Estimated by a model fitted to DFT

baddeleyite (O₂Zr), nearest-neighbor La_Zr–Mn_Zr pair by ML-predicted HSE06 → binding energy (positive if they attract) (between neutral defects) 0.9 eV